These calculated values have been blurred a little, so none is exact.

Note that the approximate r²SCAN upper limit of the migration energy for three-dimensional diffusion for interstitial Co diffusion in germanium oxide (P4_2/mnm, rutile, +3 charge state) (remark: At the highest saddle the closed shell isn't the lowest electronic state; If the spin changes on the way, to 4 unpaired electrons, the barrier in r2SCAN in the smaller cell could be as low as 1.75 eV; If the spin changes on the way, to 2 unpaired electrons, the barrier in r2SCAN could be as low as 1.59 eV; If the spin changes on the way, to 2 unpaired electrons, the barrier in HSE06 could be as low as 1.46 eV) is about 3.30 eV.
This section concerns Hf migration by the interstitial mechanism in GeO2 (P42/mnm, rutile, charge +4) (remark: In r2SCAN a form with the displaced host atom further from the guest, or the host further rearranged, lies up to 0.7 eV below the lowest compact form), whose upper limit of the migration energy for three-dimensional diffusion in approximate r²SCAN is 1.68 eV.
We report the approximate r²SCAN upper bound on the migration barrier in the (0 0 1) plane for interstitial As diffusion in germanium oxide (P4_2/mnm, rutile, +5 charge state) as about 2.13 eV.
Entry for interstitial S diffusion in hafnium dioxide (Pca2_1, polar orthorhombic, +2 charge state): approximate r²SCAN upper limit of the migration energy for three-dimensional diffusion = about 1.70 eV.
The value we adopt for the approximate r²SCAN upper limit of the migration energy for three-dimensional diffusion of diffusion of the Sc_Hf-Vac_Hf complex in hafnium dioxide (P2_1/c, monoclinic, -5 charge state) (remark: The guest and the vacancy have formal charges of one sign, so they may repel, and be kept together only by the definition) is about 4.16 eV.
Approximate r²SCAN puts the upper limit of the migration energy for three-dimensional diffusion for interstitial Pd diffusion in silicon(IV) oxide (P3_221, α-quartz, +1 charge state, unpaired electrons: 1) at 0.96 eV.
Turning to interstitial Br diffusion in indium gallium zinc oxide (P2/m, ordered crystalline, -1 charge state) (remark: r2SCAN's barrier changed by -0.40 eV from the smaller supercell to the larger, so it may not be converged in the cell's size; In r2SCAN another form that isn't compact lies up to 0.2 eV below the one that the barrier counts from), the approximate r²SCAN upper bound on the migration barrier in the (0 0 1) plane amounts to about 1.14 eV.
We report the approximate r²SCAN upper bound on the migration barrier in the (1 0 0) plane for Be migration by the interstitial mechanism in HfO2 (P21/c, monoclinic, charge +2) as about 0.66 eV.
Checked the approximate r²SCAN upper limit of the migration energy for three-dimensional diffusion for interstitial Fe diffusion in tin(IV) oxide (P4_2/mnm, rutile, +2 charge state, unpaired electrons: 4) (remark: In r2SCAN, at the highest saddle, a mostly filled level lies 0.29 eV above the host's conduction edge, so with that method's gap the defect may not hold this charge there) and got 1.81 eV.
If you need the upper limit of the migration energy for three-dimensional diffusion for interstitial F diffusion in hafnium dioxide (Pca2_1, polar orthorhombic, -1 charge state), approximate r²SCAN gives 2.42 eV.
The table lists the approximate r²SCAN upper limit of the migration energy for three-dimensional diffusion for diffusion of the In_Ga-Vac_Ga complex in gallia (C2/m, β-phase, -3 charge state) (remark: The r2SCAN search in the smaller supercell gave a path whose top lies 0.4 eV above this path's highest saddle in that same cell) as 3.2 eV.
For a system consisting of F migration by the interstitial mechanism in MoS2 (P63/mmc, bulk 2H, charge -1) (remark: r2SCAN's barrier changed by -0.11 eV from the smaller supercell to the larger, so it may not be converged in the cell's size), the approximate r²SCAN upper limit of the migration energy for three-dimensional diffusion is 3.5 eV.
